These calculated values have been blurred a little, so none is exact.

Based on approximate r2SCAN, the top of the highest hop in which the guest moves for diffusion of the Al_{Cu}-V_{Cu} complex in fcc copper is estimated at 0.74 eV.
Turning to a crystalline Nb₃WC₄/amorphous Al₂O₃ stack, with 7 interfacial O atoms per nm² (remark: a learned potential made the glass), the approximate r2SCAN unrelaxed work of separation amounts to about 2.06 J/m².
If you need the electron barrier from the first layer into the second for the junction between KSbO₃ and Sr₀.₅Ca₀.₅Sn₀.₅Ti₀.₅O₃, pseudomorphic on SrTiO₃(001) (remark: this method failed a lab check: barrier for electrons), approximate dielectric-dependent hybrid + SOC gives about 4.0 eV.
The binding energy (positive if they attract) (Cl_C(0) + Si_C(0) → Cl_C–Si_C(0)) that approximate r2SCAN assigns to antisite silicon on the carbon sublattice neighboring chlorine incorporated on the carbon sublattice in 4H-silicon carbide is 0.11 eV.
We report the approximate HSE06 transition level above valence band (-1/-3) for tin incorporated on the silicon sublattice neighboring boron incorporated on the silicon sublattice in α-quartz silica (remark: the host may rearrange around B_Si–Sn_Si(-3); B_Si–Sn_Si(-3) may not be converged) as 7.70 eV.
Here the shift of the electron barrier for the arsenic impurity occupying germanium site 1 in plane 3, surrounded by 4 Ge, at an amorphous Ti₀.₅₀Ge₀.₅₀ contact on germanium (sample 2) is given by approximate HSE06 + SOC as -0.45 eV.
Approximate r2SCAN+rVV10 with HSE06 band edges predicts the hole barrier from the lower sheet into the upper for the 2D heterostructure MoTe₂/SnSe (remark: this method failed a lab check: barrier for holes) to be 0.68 eV.
We report the approximate r2SCAN shift of the band offsets (In0.5Ga0.5P less GaAs) for substitutional B on the Ga or In site at the In₀.₅Ga₀.₅P/GaAs(001) heterointerface (at a coverage of 1.56 × 10¹⁴ atoms cm⁻²) as about 0.01 eV.
The table lists the approximate r2SCAN (Ansatz, on a learned potential's structure, mesh ang: 32) segregation energy per defect for a (10-14) grain boundary in Ru, second form, with C in hole 2 and C in hole 3 and C for its tight atom as about -0.60 eV.
Approximate HSE06 (VASP, unrelaxed) | S for Ge in plane 3 (site 3, with 1 Ti, 1 Ge and 2 Si as neighbours) at a contact of amorphous Ti0.62(Si,Ge)0.38 on Si0.5Ge0.5, sample 3 | shift of the electron barrier | -0.69 eV
Using approximate PBE0, we find that the transition level above valence band (+1/0) for titanium incorporated on the hafnium sublattice neighboring indium incorporated on the hafnium sublattice in m-hafnium oxide (remark: the host may rearrange around In_Hf–Ti_Hf(+1)) is -0.06 eV.
In approximate r2SCAN, the migration barrier (within the (1 0 0) plane) associated with Si migration by the interstitial mechanism in ZrO2 (P21/c, monoclinic, charge +4) is 1.98 eV.
For Ga substituting for Ge in an amorphous Ti₀.₅₀(Si,Ge)0.50 contact film on Si₀.₅Ge₀.₅ (sample 3, site 13, 8 Ti and 1 Si neighbors), the segregation energy from the bulk at the approximate r2SCAN (VASP, relaxed, k points: 4) level of theory is -0.3 eV.
